{"formula": "tetragonal SnO(001) with an orthorhombic MgSiN2(100) overlayer", "xc": "ML-r²SCAN+rVV10", "minimum interfacial distance [angstrom]": 2.6}
{"formula": "hexagonal GdInO3(10-10) with a cubic Na(110) overlayer", "xc": "ML-r²SCAN+rVV10", "minimum interfacial distance [angstrom]": 2.2}
{"formula": "P-6m2 InSe(0001) on F-43m ZnS(110)", "xc": "ML-r²SCAN+rVV10", "minimum interfacial distance [angstrom]": 3.5}
{"formula": "orthorhombic CoB(210) with a rhombohedral Sb2Te3(0001) overlayer", "xc": "ML-r²SCAN+rVV10", "minimum interfacial distance [angstrom]": 2.4}
{"formula": "hexagonal Pd2Si(0001) with an orthorhombic Sr2Si(100) overlayer", "xc": "ML-r²SCAN+rVV10", "minimum interfacial distance [angstrom]": 2.4}
{"formula": "rhombohedral AgInO2(01-12) with a cubic RuAl(100) overlayer", "xc": "ML-r²SCAN+rVV10", "minimum interfacial distance [angstrom]": 2.0}
{"formula": "tetragonal LaOF(001) with a triclinic CaGe2O5(010) overlayer", "xc": "ML-r²SCAN+rVV10", "minimum interfacial distance [angstrom]": 2.0}
{"formula": "orthorhombic Cs2S3(110) with an orthorhombic Cs2Se3(010) overlayer", "xc": "ML-r²SCAN+rVV10", "minimum interfacial distance [angstrom]": 3.2}